At the ML-r²SCAN+rVV10 level, C16H13FBr2O2 [P-1] shows a valence-band density-of-states effective mass of 8.2 m_e. At the ML-r²SCAN+rVV10 level, Y2Al4S9 (yttrium aluminum sulfide) [P-3c1] shows a valence-band density-of-states effective mass of 2.04 m_e. According to ML-r²SCAN+U, Li2PtMo3O8 (lithium platinum molybdenum oxide) [P63mc] has a valence-band density-of-states effective mass of 7.2 m_e. At the ML-DFT (r2SCAN) level, KNa6O6Sb [R-3m] shows a valence-band density-of-states effective mass of 12.2 m_e. According to ML-r²SCAN+rVV10, C7H12N2O6 [P21] has a valence-band density-of-states effective mass of 10.0 m_e. At the ML-r²SCAN+rVV10 level, BrIK4O [Cmcm] shows a valence-band density-of-states effective mass of 4.5 m_e. At the ML-DFT (r2SCAN) level, K2Sb2Se6Ti [C2/m] shows a valence-band density-of-states effective mass of 0.99 m_e. At the ML-DFT (r2SCAN) level, Ba2PuHfO6 (barium plutonium hafnium oxide) [R-3] shows a valence-band density-of-states effective mass of 9.9 m_e. At the ML-r²SCAN+rVV10 level, N7H9FO3 [P212121] shows a valence-band density-of-states effective mass of 13.5 m_e. According to ML-DFT (r2SCAN), KO8SbV2 [Pnma] has a valence-band density-of-states effective mass of 9.8 m_e. At the ML-r²SCAN+rVV10 level, C26H16CuN4O4 [P-1] shows a valence-band density-of-states effective mass of 9.2 m_e. At the ML-r²SCAN+rVV10 level, AgZn2InS4 (silver zinc indium sulfide) [P222] shows a valence-band density-of-states effective mass of 1.64 m_e. According to ML-r²SCAN+rVV10, Rb2LaEuPSe6 [P3] has a valence-band density-of-states effective mass of 21.9 m_e. At the ML-DFT (r2SCAN) level, NaPaO3 (sodium protactinium oxide) [R3m] shows a valence-band density-of-states effective mass of 3.57 m_e. According to ML-DFT (r2SCAN), CaCdN4O12 [P21/c] has a valence-band density-of-states effective mass of 13.5 m_e. At the ML-DFT (r2SCAN) level, B2CaO6Zn2 [Pccn] shows a valence-band density-of-states effective mass of 6.7 m_e. According to ML-DFT (r2SCAN), K2NaGaF6 (potassium sodium gallium fluoride) [Fm-3m] has a valence-band density-of-states effective mass of 21.5 m_e. According to ML-DFT (r2SCAN), SrMgF4 (strontium magnesium fluoride) [I41/a] has a valence-band density-of-states effective mass of 20.9 m_e. According to ML-r²SCAN+rVV10, LiAlSe2 (lithium aluminum selenide) [Pmn21] has a valence-band density-of-states effective mass of 1.99 m_e. According to ML-r²SCAN+rVV10, C16H10K4O12S4 [P-1] has a valence-band density-of-states effective mass of 8.9 m_e. At the ML-r²SCAN+U+rVV10 level, CoO6SeTe [P21212] shows a valence-band density-of-states effective mass of 8.6 m_e. According to ML-DFT (r2SCAN), CsLaNb4O12 (cesium lanthanum niobium oxide) [Pm] has a valence-band density-of-states effective mass of 7.5 m_e. According to ML-DFT (r2SCAN), Cu2Nb4O11 (copper niobium oxide) [C2/c] has a valence-band density-of-states effective mass of 7.1 m_e. At the ML-DFT (r2SCAN) level, RbSr2AuO4 (rubidium strontium gold oxide) [Pmc21] shows a valence-band density-of-states effective mass of 4.4 m_e.